Properties predicted by machine learning for real and hypothetical materials (not first-principles results).

We ran ML-r2SCAN+D4 on Lu2Hg9Ge4F24 (space group P-1) and found that its bulk modulus B is 29.6 GPa.
We ran ML-r2SCAN+rVV10 with HSE06 band edges on a monoclinic Sc2Si2O7(110)/tetragonal LaOCl(001) heterostructure and found that its VBM of Sc2Si2O7 relative to LaOCl is -0.44 eV.
When ZrPdAl2 (space group P4/mmm) is calculated with ML-r2SCAN meta-GGA, the E_form is -0.72 eV atom⁻¹.
We ran ML-DFT (PBEsol) on Ti34N41 (space group Amm2) and found that its E_form is -1.72 eV atom⁻¹.
We ran ML-r2SCAN+U on the (110) surface of BiCoO3 (space group I41md) (from the bulk band edges) and found that its ionization potential (IP) is 6.02 eV.
When Sr4AsS2Cl (space group I4/mmm) is calculated with ML-r2SCAN+rVV10, the shear modulus G is 30.3 GPa.
When TiS(10-11) (space group P-6m2) is calculated with ML-RPBE, the RPBE adsorption energy of O is -2.60 eV.
We ran ML-r2SCAN with hybrid band edges on the interface between a-Zr0.9Ta0.1O2.05 and 4H-SiC (remark: a learned potential made the glass; this method failed a lab check) and found that its CBM of Zr0.9Ta0.1O2.05 relative to 4H-SiC is 0.30 eV.
We ran ML-r2SCAN with HSE06 band edges on Nb3Ir on CdTe(001) (remark: this method failed a lab check) and found that its electron injection barrier is 0.51 eV.
We ran ML-r2SCAN+rVV10 with HSE06 band edges on monolayer HfSe2 on 1T-TaSe2 (remark: this method failed a lab check) and found that its electron injection barrier is 0.32 eV.
We ran ML-r2SCAN+rVV10 on hexagonal Hf(0001) on top of D019 Ti3Al(0001) (remark: this method failed a lab check) and found that its work of separation W_sep is 4.18 J m-2.
When the (001) surface of BaYPd2 (space group Pmmn) is calculated with ML-RPBE, the RPBE adsorption energy of H is -0.30 eV.
When Ba4As2O(001) (space group I4/mmm) is calculated with ML-r2SCAN+rVV10, the ionization potential (IP) is 2.80 eV.
When non-crystalline Te0.36Sc0.32W0.32O1.29N0.58 is calculated with an ML model of a learned potential, the density ρ is 5.04 g/cm^3.
When non-crystalline HfO2–Al2O3–Sc2O3 (55.1 mol% HfO2, 25.4 mol% Al2O3, 19.6 mol% Sc2O3) is calculated with ML-r2SCAN+rVV10 (remark: a learned potential made the glass), the per-atom formation energy is -3.59 eV atom⁻¹.
When In0.3125Ga0.6875As0.125Sb0.875/InxAl1−xAs (x = 0.875) (substrate: GaAs(001)) is calculated with ML-HSE06 with spin–orbit coupling (remark: this method failed a lab check), the VBM of In0.3125Ga0.6875As0.125Sb0.875 relative to In0.875Al0.125As is 0.93 eV.
We ran ML-r2SCAN meta-GGA on CaSc2Bi3 (space group P4/mmm) and found that its E_form is -0.79 eV atom⁻¹.
When non-crystalline Si0.79Mg0.21O1.09N0.47 is calculated with ML-r2SCAN with HSE06's shift (remark: a learned potential made the glass; this method failed a lab check), the estimated E_Tauc is 5.49 eV.
We ran ML-r2SCAN meta-GGA on TiIr3O2 (space group P4/mmm) and found that its plasma energy is 5.57 eV.
We ran ML-r2SCAN+rVV10 with HSE06 band edges on a cubic LiBr(100)/MgSe(110) (F-43m) heterostructure and found that its VBM of LiBr relative to MgSe is -1.06 eV.
We ran ML-r2SCAN with HSE06 band edges on BeCu on Ge(111) (remark: this method failed a lab check) and found that its electron injection barrier is 0.64 eV.
We ran ML-r2SCAN with HSE06 band edges on an oxygen vacancy (V_O) in RbNbO3 (space group C2/m) (remark: further charges may be stable) and found that its transition level ε(+1/0) measured from the VBM is 3.94 eV.
We ran ML-r2SCAN meta-GGA on SrTiO3 (space group P63/mmc) and found that its optical dielectric constant calculated with r2SCAN is 5.18.
When the TiTe2/single-layer ZrNCl junction is calculated with ML-r2SCAN+rVV10, the unrelaxed work of separation W_sep is 0.22 J m-2.